A fitted model's guesses for known or invented materials (not first-principles results).

Q: What does ML-DFT (r2SCAN) give for PbCs2P4O12 in I-4, #82 (at 300 kelvin)?
A: The lattice thermal diffusivity is 0.38 mm²/s.

Q: What does ML-DFT (r2SCAN) give for TaBiNaKO5 in P4/nmm, #129 (at 300 kelvin)?
A: The lattice thermal diffusivity is 1.1 mm²/s.

Task: estimate the ML-DFT (r2SCAN) result for Ga2PtCoO6 in Ibca, #73 (at 300 kelvin).
Answer: lattice thermal diffusivity 6 mm²/s

Q: What does ML-r2SCAN+U give for CoTe2O5 in Pbcn (at 300 K)?
A: The lattice thermal diffusivity is 1.0 mm²/s.

Task: estimate the ML-r2SCAN+U result for LTT NiNd2O4 (at 300 kelvin).
Answer: lattice thermal diffusivity 1.2 mm²/s

Q: What does ML-DFT (r2SCAN) give for ZnSrOSe in Cmcm, #63 (at 300 kelvin)?
A: The lattice thermal diffusivity is 1.6 mm²/s.

Q: What does ML-DFT (r2SCAN) give for BiYO3 in Pnma, #62 (at 300 kelvin)?
A: The lattice thermal diffusivity is 2.0 mm²/s.

Q: What does ML-DFT (r2SCAN) give for ZnAs in P-1, #2 (at 300 kelvin)?
A: The lattice thermal diffusivity is 1.9 mm²/s.

Task: estimate the ML-r2SCAN+rVV10 result for MgIn2Te2S2 in P1 (at 300 K).
Answer: lattice thermal diffusivity 3.2 mm²/s

Q: What does ML-DFT (r2SCAN) give for V4LaO9 in P2/c, #13 (at 300 kelvin)?
A: The lattice thermal diffusivity is 1.4 mm²/s.

Task: estimate the ML-r2SCAN+U result for Ni6Nb6HfBa9O32 in C2/c, #15 (at 300 kelvin).
Answer: lattice thermal diffusivity 1.2 mm²/s

Q: What does ML-DFT (r2SCAN) give for Y2TeS2 in Pm, #6 (at 300 kelvin)?
A: The lattice thermal diffusivity is 2.0 mm²/s.

Task: estimate the ML-DFT (r2SCAN) result for ordered Si0.5Sn0.5Hg4O4 in P3m1, #156 (at 300 kelvin).
Answer: lattice thermal diffusivity 0.5 mm²/s

Q: What does ML-DFT (r2SCAN) give for PtY2O4 in Pbca, #61 (at 300 kelvin)?
A: The lattice thermal diffusivity is 3.0 mm²/s.

Q: What does ML-DFT (r2SCAN) give for Ga3ScSrO7 in Cmm2, #35 (at 300 kelvin)?
A: The lattice thermal diffusivity is 0.7 mm²/s.

Task: estimate the ML-r2SCAN+U result for Mo2CrTaZr2O11 in P2, #3 (at 300 kelvin).
Answer: lattice thermal diffusivity 3.0 mm²/s

Q: What does ML-DFT (r2SCAN) give for AuAl31O48 in P-42m (at 300 K)?
A: The lattice thermal diffusivity is 3.8 mm²/s.

Q: What does ML-r2SCAN+rVV10 give for Sr3SeS2 in P-3m1 (at 300 K)?
A: The lattice thermal diffusivity is 6 mm²/s.

Q: What does ML-DFT (r2SCAN) give for CaSr2B2P4 in C2/m, #12 (at 300 kelvin)?
A: The lattice thermal diffusivity is 2.0 mm²/s.

Q: What does ML-DFT (r2SCAN) give for Al5LiS8 in F-43m, #216 (at 300 kelvin)?
A: The lattice thermal diffusivity is 5 mm²/s.

Q: What does ML-DFT (r2SCAN) give for Na3Lu(SnO3)3 in Ama2 (at 300 K)?
A: The lattice thermal diffusivity is 1.0 mm²/s.

Q: What does ML-r2SCAN+U give for TaHfYO6 in P-1, #2 (at 300 kelvin)?
A: The lattice thermal diffusivity is 2.4 mm²/s.

Task: estimate the ML-r2SCAN+rVV10 result for InCdLiS3 in Cm, #8 (at 300 kelvin).
Answer: lattice thermal diffusivity 4 mm²/s

Q: What does ML-DFT (r2SCAN) give for Sr2Si in Pnma, #62 (at 300 kelvin)?
A: The lattice thermal diffusivity is 1.3 mm²/s.

Q: What does ML-DFT (r2SCAN) give for FeY3Sb4O12 in Pmn21, #31 (at 300 kelvin)?
A: The lattice thermal diffusivity is 0.9 mm²/s.

Q: What does ML-DFT (r2SCAN) give for Ti3Ca4Te3SeO21 in Cm, #8 (at 300 kelvin)?
A: The lattice thermal diffusivity is 0.8 mm²/s.

Q: What does ML-DFT (r2SCAN) give for NaBF4 in I41/a (at 300 K)?
A: The lattice thermal diffusivity is 0.5 mm²/s.

Q: What does ML-r2SCAN+rVV10 give for CuCsSeS3 in Pmn21, #31 (at 300 kelvin)?
A: The lattice thermal diffusivity is 0.5 mm²/s.

Q: What does ML-DFT (r2SCAN) give for ScBaAg3Se4 in P-43m, #215 (at 300 kelvin)?
A: The lattice thermal diffusivity is 0.34 mm²/s.

Q: What does ML-r2SCAN+rVV10 give for Tb2K3I9 in R-3c, #167 (at 300 kelvin)?
A: The lattice thermal diffusivity is 0.28 mm²/s.

Task: estimate the ML-r2SCAN+rVV10 result for Ag2SrSiSe2S2 in P21, #4 (at 300 kelvin).
Answer: lattice thermal diffusivity 0.36 mm²/s

Task: estimate the ML-DFT (r2SCAN) result for ordered Ba0.5SrCa0.5Si0.5Ge0.5O4 in P212121, #19 (at 300 kelvin).
Answer: lattice thermal diffusivity 0.6 mm²/s